crystal; functional; remark; mass density ρm [g/cm³]
a-Sb₃₃Te₃₅Ge₃₂; ML-r²SCAN+rVV10; a learned potential made the glass; 5.75
amorphous 65.3Al₂O₃–34.7ZnO (mol%); ML-r²SCAN+rVV10; a learned potential made the glass; 3.54
amorphous 81HfO₂–9.5La₂O₃–9.5Nb₂O₅ (mol%); ML-r²SCAN+rVV10; a learned potential made the glass; 8.08
amorphous 80.2TiO₂–14.4Ta₂O₅–5.4Lu₂O₃ (mol%); ML-r²SCAN+rVV10; a learned potential made the glass; 5.59
amorphous Zn40In36Ga16Sn8 oxide; ML-r²SCAN+rVV10; a learned potential made the glass; 6.18
a-Fe₇₃Zr₂₀N₇; ML-r2SCAN meta-GGA; a learned potential made the glass; 7.31
amorphous 50SiO₂–32MgO–18HfO₂ (mol%); ML-r²SCAN+rVV10; a learned potential made the glass; 4.01
a-Si₁₃Ge₆Te₃₃Se₄₈; ML-r²SCAN+rVV10; a learned potential made the glass; 4.41